La vacancy in La2ThHfO7 [Cmcm] was studied in ML-HSE (remark: further charges may be stable), where its charge-state transition level (0/-1) referenced to the VBM equals 1.14 eV.
Within ML-r²SCAN+rVV10 with HSE06 band edges, Nb on Mo's site in Cu2MoS4 [I-42m] (remark: further charges may be stable) is found to have a charge-state transition level (0/-1) referenced to the VBM of 0.54 eV.
A nitrogen-on-zinc antisite (N_Zn) in monoclinic Zn2ZrGeN4 [#4] was studied in ML-r²SCAN with HSE06 band edges (remark: further charges may be stable), where its charge-state transition level (0/-1) referenced to the VBM equals 1.95 eV.
Tantalum substituting for tungsten (Ta_W) in tetragonal BaWO4 [#88] was studied in ML-r²SCAN with HSE06 band edges (remark: further charges may be stable), where its charge-state transition level (0/-1) referenced to the VBM equals 1.81 eV.